Values estimated by a neural network for possibly hypothetical materials (not calculations).

tetragonal HfCu₄As₄ (I4̄2m) by ML-r2SCAN (remark: without LO-TO splitting) => highest Γ-point phonon frequency 258 cm^-1
film of LaOF (100) on NaInS₂ (101̄4), lattice match 2 by ML-r2SCAN+rVV10 with HSE06 band edges => valence-band edge of LaOF above that of NaInS₂ -1.37 eV
amorphous As₀.₅Se₀.₃Ga₀.₀₉Te₀.₀₇Si₀.₀₄ by ML-r2SCAN+D3 (remark: a learned potential made the glass) => predicted band gap excluding tail states 1.42 eV
rhombohedral InTi₄C₂ (R3̄m) by ML-PBEsol => modulus of rigidity 86 GPa